Within ML-r2SCAN with HSE06 band edges, the β-Ga<sub>2</sub>O<sub>3</sub> (001)/diiridium phosphide interface (remark: this method failed a lab check) is found to have a barrier height Φ<sub>Bn</sub> of 0.80 eV.
a Ga<sub>0.375</sub>Al<sub>0.625</sub>As/Zn<sub>0.5</sub>Mg<sub>0.5</sub>Se<sub>0.8125</sub>Te<sub>0.1875</sub> heterostructure, strained to InP (001) was studied in ML-HSE06+SOC (remark: this method failed a lab check), where its electron barrier from Al<sub>0.625</sub>Ga<sub>0.375</sub>As into Zn<sub>0.5</sub>Mg<sub>0.5</sub>Se<sub>0.8125</sub>Te<sub>0.1875</sub> equals -0.03 eV.
Ru as a dilute alloying solute in copper was studied in ML-r2SCAN, where its heat of solution with respect to the pure elemental solute equals 1.06 eV.
Sr3Ga5 (Fdd2) was studied in ML-r2SCAN, where its formation energy per atom equals -0.53 eV/atom.
Within ML-HSE06, amorphous Sb27Ge9Se64 (remark: a learned potential made the glass) is found to have an estimated E<sub>g</sub> (without band tails) of 2.00 eV.
yttrium in nickel at 800 K was studied in ML-r2SCAN, where its segregation free energy at grain boundaries (ΔF<sub>seg</sub>) equals -1.67 eV.
Within an ML model of the study of a defect (r2SCAN, against HSE06's band edges), substitutional aluminum on the zinc site in monoclinic ZnCu<sub>2</sub>SiTe<sub>2</sub>Se<sub>2</sub> (C2) (remark: further charges may be stable) is found to have a ΔH<sub>f</sub> of the defect at E<sub>F</sub> = E<sub>VBM</sub> + E<sub>g</sub>/2 in its most favorable growth limit of 0.89 eV.
Within ML-HSE06, the orthorhombic PdBaSeS (010) surface (Cmcm) (from the bulk band edges) is found to have an ionisation energy of 4.60 eV.
Within ML-r2SCAN, cubic Pb<sub>2</sub>Si<sub>3</sub>O<sub>12</sub>Ir<sub>2</sub> (P2<sub>1</sub>3) is found to have a rigidity modulus of 63 GPa.
A gallium interstitial in cubic Ga<sub>5</sub>AgS<sub>8</sub> (F-43m) was studied in ML-r2SCAN with HSE06 band edges (remark: further charges may be stable), where its (0/+1) charge transition level above the VBM equals 1.07 eV.
orthorhombic TiCa<sub>2</sub>S<sub>4</sub> (Pnma) was studied in ML-r2SCAN+rVV10, where its hole effective mass m<sub>h</sub>* equals 1.81 mₑ.
Within ML-r2SCAN+rVV10 with HSE06 band edges, tungsten disulfide (0001) deposited on lutetium oxide (100) is found to have a hole barrier from WS<sub>2</sub> into Lu<sub>2</sub>O<sub>3</sub> of 1.26 eV.